ML-r2SCAN+rVV10 gives Cs4Pu3HfS8 (R-3m) a spin polarization ratio at the Fermi level of 99 %.
ML-r2SCAN gives La6Ti2GaIr (Pmmn) a reflectance R(λ_dip) of 53.0 %.
ML-r2SCAN+rVV10 predicts that the Ni(111)/ReB2(10−10) interface (remark: this method failed a lab check) has a metal–substrate work of adhesion W_a (not exceeding 2σ_metal) of 4.88 J m⁻².
ML-r2SCAN predicts that LaMnGeP2Ir2 (I4mm) has a spectral width of the indefinite-permittivity range of 0.000 eV.